Neural-network predictions (not calculations).

K2BiHCl6 (space group No. 1); ML-r2SCAN shifted to the HSE06 gap + spin-orbit coupling; Δn at 589 nm: 0.09